All values below are estimates from a machine-learned model of what the named method would give, not calculations or measurements. Some random noise has been added.

For B occupying one Si site at the plane of contact between Sn (white tin) and Si(111) (remark: an idealized interface), we find the ML-predicted r2SCAN interface segregation energy (referenced to the dopant inside the semiconductor, negative if the best interface site attracts it) to be -0.3 eV.
For the Ni interstitial in the interfacial region of ErBi/Si(111) (remark: an idealized interface), the ML-predicted r2SCAN interface segregation energy (referenced to the dopant inside the semiconductor, negative if the best interface site attracts it) is -1.39 eV.
Question: For a substitutional C atom placed at the YTe-on-Si(111) interface (remark: an idealized interface), what is the segregation energy (minimum dopant energy over interface sites minus its energy within the semiconductor) in ML-predicted r2SCAN? Answer: -0.2 eV.
The table lists the ML-predicted r2SCAN bulk-to-interface segregation energy for Bi on a host lattice site at an interface site in the Ca/Si(111) stack (remark: an idealized interface) as about -1.40 eV.
The ML-predicted r2SCAN bulk-to-interface transfer energy (dopant energy at the best interface site minus that in the semiconductor) for Sb substituting for Si at the interface of Si(001) with an overlayer of CaAl2 (remark: an idealized interface) is -1.2 eV.
Next is an interstitial Ti atom at the interface between Zr2Si and Ge(111) (remark: an idealized interface), where ML-predicted r2SCAN puts the segregation energy (dopant energy at the best interface site minus that inside the semiconductor) at about -2.9 eV.
If ML-predicted r2SCAN is used for Ge on the Si sublattice where HfN (rock salt) meets Si(111) (remark: an idealized interface), the resulting segregation energy (best interface site versus semiconductor bulk, negative values favour pile-up) is -0.2 eV.
Within ML-predicted r2SCAN, the segregation energy per atom (most stable interface position minus a position inside the semiconductor) for As on a host lattice site in the interfacial region of Hf5Sn3/SiGe(001) (remark: an idealized interface) comes to -1.4 eV.
If you need the segregation energy (final minus initial energy as the dopant leaves the semiconductor interior for the best interface site) for the Bi-on-Ge substitution at the interface that Ge(001) forms with Os (hcp) (remark: an idealized interface), ML-predicted r2SCAN gives about -1.2 eV.
The value we adopt for the ML-predicted r2SCAN bulk-to-interface transfer energy (dopant energy at the best interface site minus that in the semiconductor) of one Sn atom in place of a host Si atom at the junction of Hf3Si2 (U3Si2 type) and Si(111) (remark: an idealized interface) is -0.61 eV.
We report the ML-predicted r2SCAN segregation energy per atom (most stable interface position minus a position inside the semiconductor) for an interstitial Mn atom at the interface that Si(001) forms with amorphous Al2O3 (remark: an idealized interface; a learned potential made the glass) as -0.23 eV.
Next is the Al_Si substitutional defect in the interfacial region of LaSn3/SiGe(110) (remark: an idealized interface), where ML-predicted r2SCAN puts the interfacial segregation energy (energy at the preferred interface site, taking the semiconductor interior as zero) at -0.9 eV.
The ML-predicted r2SCAN prediction for the segregation energy per dopant atom of substitutional Ge at the interface of Au2Ga on Si(001) (remark: an idealized interface) is 0.0 eV.
